Estimates for ideal, clean interfaces

* P-6m2 ZrTe(11-20) on P-3m1 SnS2(0001): ML-predicted r2SCAN+rVV10 (remark: this method failed a lab check: work of separation) work of separation 1.28 J/m²